compound; symmetry; method; remark; result
Cu3Au (111) contact to 1L-GeS; -; ML-r²SCAN+rVV10 with HSE06 band edges; this method failed a lab check; electron barrier 1.06 eV
monolayer h-BN on Pd(111); -; ML-r²SCAN+rVV10 with HSE06 band edges; this method failed a lab check; electron barrier 3.26 eV
Ca4Eu3Te6Pt2O28; R-3m; ML-r2SCAN; -; formation energy -1.90 eV per atom
film of cubic RbGeI3 (110) on TiO2 (101) [P42/mnm]; -; ML-r²SCAN+rVV10 with HSE06 band edges; -; valence offset (film less substrate) 2.85 eV